Calculated results with some random noise added

compound	symmetry	case	functional	remark	result
Hf0.5Zr0.5O2 in hafnia's polar orthorhombic form, with Hf and Zr in alternate (001) planes	-	N on O's site next to Y on Hf's site	approximate HSE06	-	transition level above valence band (+3/+2) 1.2 eV
ferroelectric orthorhombic HfO2	-	C-on-O substitution immediately neighbouring the F-on-O substitution	approximate HSE06	-	fixed-charge binding energy (q = +4) -0.13 eV
SiC	P63mc	substitutional Sn on the Si sublattice diffusing with a Si vacancy in charge state 0, 4H, unpaired electrons: 2	approximate r2SCAN	-	migration barrier (within the (0 0 1) plane) 5.57 eV
α-Al2O3	-	nearest-neighbor pair of a copper interstitial and lanthanum on the aluminum site	approximate HSE06	La_Al–Cu_i(+4) may not be converged	fixed-charge binding energy for La_Al(+1) + Cu_i(+3) → La_Al–Cu_i(+4) -0.43 eV
wurtzite GaN	-	complex of a fluorine atom occupying a nitrogen site and phosphorus at a nitrogen site	approximate HSE06	-	charge-conserving binding energy for F_N(0) + P_N(0) → F_N–P_N(0) 0.77 eV